{"formula": "amorphous Ti90Al10 oxide", "xc": "ML-r2SCAN with HSE06's shift", "remark": "a learned potential made the glass; this method failed a lab check", "predicted Tauc band gap [eV]": 4.01}
{"formula": "Al (aluminum)", "sg": "P6₃/mmc", "case": "dilute Zr impurity", "xc": "ML-r2SCAN", "impurity solution energy relative to its pure element [eV]": -1.31}
{"formula": "ordered Mg₀.₂₅Cd₀.₇₅Te", "sg": "I-42m", "case": "Al_Mg", "xc": "ML-HSE06", "remark": "further charges may be stable", "(0/1+) CTL above the VBM [eV]": 2.01}
{"formula": "Hf2 O2 S1 Se1", "sg": "P2₁", "case": "N_O", "xc": "an ML model of the study of a defect (r2SCAN, against HSE06's band edges)", "remark": "further charges may be stable", "energy of formation of the defect with the Fermi energy at the gap centre, in the growth limit that favours it [eV]": 0.36}
{"formula": "Hg0.0625Mg0.9375S0.375Se0.625/Hg0.0625Cd0.375Mg0.5625S0.875Te0.125 on MgSe0.875Te0.125(001)", "xc": "ML-HSE06 + spin-orbit coupling", "remark": "this method failed a lab check", "valence band step from the second layer to the first layer [eV]": -0.41}
{"formula": "WB₂/Si(111) interface", "xc": "ML-r2SCAN", "interfacial energy γ [J m⁻²]": 1.61}
{"formula": "Mo₂N (dimolybdenum nitride)", "sg": "P-31m", "case": "(0001) face", "xc": "ML-r2SCAN", "work function [eV]": 5.23}
{"formula": "Bi2 In1 Y1", "sg": "P4/mmm", "case": "Biᵢ diffusion, path: the easiest", "xc": "ML-r2SCAN on a learned potential's paths", "migration barrier [eV]": 0.10}
{"formula": "As1 Ca1 Cu1", "sg": "P6₃/mmc", "case": "Fe_Cu", "xc": "ML-r2SCAN with HSE06 band edges", "remark": "further charges may be stable", "(1-/0) CTL above the VBM [eV]": 0.35}
{"formula": "K1 Tb1 Te2(0001) slab", "sg": "R-3m", "xc": "ML-r2SCAN+D4", "surface energy [J m⁻²]": 0.45}
{"formula": "Ba1 N2 Ti1", "sg": "P4/nmm", "case": "V_N", "xc": "ML-r2SCAN with HSE06 band edges", "remark": "further charges may be stable", "(0/1+) CTL above the VBM [eV]": 1.86}
{"formula": "Ba2 Bi2 O2 Se3(001) slab", "sg": "C2/m", "case": "from the bulk band edges", "xc": "ML-r2SCAN", "ionisation energy [eV]": 5.01}
{"formula": "Rh1 Se2 Y3(105) slab", "sg": "Immm", "xc": "ML-r2SCAN", "work function [eV]": 3.07}
{"formula": "Al1 Ba2 Ir1 Rh2 Zn2(01-12) slab", "sg": "R3m", "xc": "ML-r2SCAN", "surface energy [J m⁻²]": 0.93}
{"formula": "1L-WSSe (Se side down)/CoSi₂(111)", "xc": "ML-r2SCAN+rVV10", "Wad (unrelaxed) [J m⁻²]": 0.37}
{"formula": "CaScInGa", "sg": "P4mm", "case": "(001) surface", "xc": "ML-r2SCAN", "surface energy [J m⁻²]": 0.93}
{"formula": "Lu3 Pa4 Se16 Y1", "sg": "C2/m", "xc": "ML-r2SCAN+rVV10", "shear modulus μ [GPa]": 22.6}
{"formula": "Mo1 N4 Ta3", "sg": "P-6m2", "xc": "ML-PBEsol", "ρ(300 K) [μΩ-cm]": 20.5}
{"formula": "V (vanadium)", "sg": "P6₃/mmc", "case": "dilute Sn impurity", "xc": "ML-r2SCAN", "impurity solution energy relative to its pure element [eV]": -0.45}
{"formula": "amorphous As-Ge-Se (29 at.% Ge and 19 at.% Se, balance As)", "xc": "ML-r2SCAN+rVV10", "remark": "a learned potential made the glass", "formation energy per atom (E_form) [eV per atom]": 0.03}
{"formula": "Li2Lu2Al2TeO10", "sg": "P21/c", "case": "(011) surface", "xc": "ML-r2SCAN", "surface energy [J m⁻²]": 1.34}
{"formula": "amorphous S-Ge-Te-Si-Sb (23 at.% Ge, 14 at.% Te, 13 at.% Si and 8 at.% Sb, balance S)", "xc": "ML-HSE06", "remark": "a learned potential made the glass", "predicted Eg (without band tails) [eV]": 2.07}
{"formula": "CuZn(110) on AlF3(10−10) (rhombohedral trifluoride structure)", "xc": "ML-r2SCAN+rVV10 with HSE06 band edges", "electron barrier height [eV]": 2.45}
{"formula": "C1 O4 Si1", "sg": "I-4m2", "case": "O vacancy (V_O) diffusion, ion charge: -2, path: the easiest", "xc": "ML-r2SCAN on a learned potential's paths", "migration barrier [eV]": 0.87}